Predictions of a model fitted to DFT for possibly hypothetical materials:

Calculations on the AlN (000-1)/Ti$_3$Cu$_4$ interface with ML-r²SCAN with HSE06 band edges (remark: this method failed a lab check) yield a Schottky barrier Φ$_n$ of 1.7 eV.
With ML-r2SCAN meta-GGA, we obtain for Li1 S6 Sb1 Sr3 in #167 an effective mass (holes) of 1.7 m₀.
Calculations on TbYAg2O4 in P-3m1 with ML-r2SCAN meta-GGA yield an effective mass (holes) of 2.3 m₀.
With ML-r²SCAN+rVV10, we obtain for Cu6 Sb1 Te2 in #119 a heat of formation of 0.0 eV per atom.
Calculations on MnIr in contact with a-Al$_2$O$_3$ with ML-r2SCAN meta-GGA (remark: a learned potential made the glass) yield a work per unit area to separate the interface without relaxation of 1.8 J/m².
With ML-r²SCAN with HSE06 band edges, we obtain for the point defect Ru$_{Bi}$ in Bi3 O6 Ru1 in #148 (remark: further charges may be stable) a (+/0) level relative to the valence band maximum of 0.6 eV.
With ML-r²SCAN+rVV10, we obtain for amorphous Al$_{0.68}$Ti$_{0.32}$O$_x$ (remark: a learned potential made the glass) an energy of formation of -3.3 eV per atom.
Calculations on Co8 Ge1 Mn4 P2 Si1 in #15 with ML-r2SCAN meta-GGA yield a shear modulus μ of 110 GPa.